ML-r2SCAN with HSE06 band edges predicts that ErPt3 on GaAs(110) (remark: this method failed a lab check; 4f levels left out) has an electron barrier of 0.68 eV.
ML-HSE06 hybrid DFT gives a Fe dopant on a Ge site (Fe_{Ge}) in Ag2ZnGeS4 in No. 31 (remark: further charges may be stable) a transition level above valence band (0/-1) of 0.32 eV.
ML-HSE06 hybrid DFT gives Ba$_8$Ag$_4$C$_3$N in No. 4 a predicted band gap of 0.00 eV.
ML-r2SCAN with hybrid band edges gives amorphous Zr$_{0.7}$Er$_{0.3}$S$_{1.85}$ deposited on 4H-SiC (remark: a learned potential made the glass; this method failed a lab check; 4f levels left out) an electron barrier of -0.01 eV.
ML-r2SCAN+U and HSE06 gives La$_3$FeO$_6$ in No. 36 an electronic permittivity of 3.99.
ML-DD-RSH-CAM predicts that Sn on Sb's site in Rb2Sb3 in Pnma (remark: further charges may be stable) has a transition level above valence band (0/-1) of 0.56 eV.
ML-r2SCAN, quasi-harmonic to first order gives SrCaFe$_4$C$_4$ in No. 2 a mean linear thermal expansion at 300 K by r2SCAN of 7.8 10⁻⁶/K.
ML-r2SCAN with HSE06 band edges gives CaPb$_3$ on top of N-terminated diamond(110) (remark: this method failed a lab check) an electron barrier of 2.23 eV.
ML-r2SCAN+rVV10 gives Cs$_2$LiPdCl$_5$ in No. 123 an electron effective mass of 1.42 electron masses.
ML-r2SCAN+rVV10 with HSE06 band edges predicts that the WSi$_2$(110)–monolayer WSi$_2$N$_4$ interface (remark: this method failed a lab check) has an electron barrier of 0.98 eV.
an ML model of the study of adsorption in HSE06 (starting from r2SCAN's structures) predicts that a (010) slab of K$_{16}$Na$_2$H$_{20}$Pd$_7$ in No. 9 has an adsorption energy of O by HSE06 of 0.15 eV.
ML-r2SCAN+rVV10 gives La$_5$Sn in No. 12 a shear modulus of 19.5 GPa.
ML-r2SCAN meta-GGA gives the Nd–Ag exchange defect in Nd3AgGeSe7 in No. 173 (charge: 0) an energy to exchange two nearby atoms of 2.89 eV.
ML-r2SCAN+rVV10 with HSE06 band edges gives P63/mmc Zr(0001) on P42/mnm SnO2(110) (remark: this method failed a lab check) an electron barrier of -0.66 eV.
ML-r2SCAN meta-GGA predicts that NiPt3Zn4 in Cmmm has a plasma frequency of 6.44 eV.
ML-HSE06 hybrid DFT predicts that rhombohedral PrMn$_7$O$_{12}$ (remark: 4f levels left out) has a predicted band gap of 0.00 eV.
ML-HSE06 hybrid DFT gives CaMg11Ti24O60 in Imm2 a predicted band gap of 4.63 eV.
ML-r2SCAN+rVV10 gives LiZnP(110)/ZnGeP$_2$(110) (remark: this method failed a lab check) a work of separation of 1.61 J/m².
ML-r2SCAN+rVV10 predicts that a-Hf$_{0.94}$W$_{0.06}$O$_{1.009}$N$_{0.701}$ (remark: a learned potential made the glass) has a formation energy of -2.79 eV/atom.
ML-r2SCAN with hybrid band edges gives amorphous Al$_{0.8}$Hf$_{0.2}$O$_{1.37}$N$_{0.15}$ deposited on InAlAs$_2$ (remark: a learned potential made the glass; this method failed a lab check) an electron barrier of 1.91 eV.
ML-r2SCAN meta-GGA gives Cu$_4$Ge$_{11}$Te$_{13}$ in No. 8 a shear modulus of 23.7 GPa.
ML-r2SCAN with HSE06 band edges predicts that a Cr$_{\mathrm{i}}$ center in Cs$_3$RbNa$_2$Cr$_2$H$_{12}$ in No. 166 (remark: further charges may be stable) has a transition level above valence band (+1/0) of 2.97 eV.
ML-HSE06 hybrid DFT predicts that an O$_{\mathrm{i}}$ center in MgSc$_2$O$_4$ in No. 74 (remark: further charges may be stable) has a transition level above valence band (0/-1) of 2.96 eV.
ML-r2SCAN meta-GGA predicts that a (130) slab of Ba$_3$Eu$_3$Hf$_{12}$Ag$_9$Pt$_2$ in No. 63 has a surface energy of 1.06 J/m².
ML-r2SCAN+rVV10 gives CsTl2CdBr5 in Immm an electron effective mass of 0.56 electron masses.
ML-r2SCAN meta-GGA gives ScCo on top of GaN(10$\bar{1}$0) an interface energy of 0.15 J/m².
ML-r2SCAN meta-GGA gives a (0001) slab of Ba$_2$MgB$_2$Te$_3$S$_3$ in No. 166 a surface energy of 0.18 J/m².
ML-r2SCAN meta-GGA predicts that an amorphous SiO$_2$/HfO$_2$ gate stack with 50% Na–50% Nb oxide dipole layer (remark: a learned potential made the glass; this method failed a lab check; the HfO2 is largely crystalline) has a threshold shift of -1.029 V.
ML-r2SCAN meta-GGA gives a-(SiO$_2$)$_{0.579}$(HfO$_2$)$_{0.406}$(B$_2$O$_3$)$_{0.015}$ (remark: a learned potential made the glass) a static dielectric constant of 7.6.
ML-r2SCAN meta-GGA predicts that a (010) slab of SnTiO$_4$ in No. 65 (from the bulk band edges) has an ionization energy of 7.61 eV.
ML-r2SCAN with hybrid band edges predicts that amorphous Ti0.9Dy0.1O1.95 on InAs (remark: a learned potential made the glass; this method failed a lab check; 4f levels left out) has an electron barrier of 2.03 eV.
ML-r2SCAN+rVV10 gives Ru(0001) on B-terminated CuAl2-type W$_2$B(001) (remark: this method failed a lab check) a work of separation of 5.20 J/m².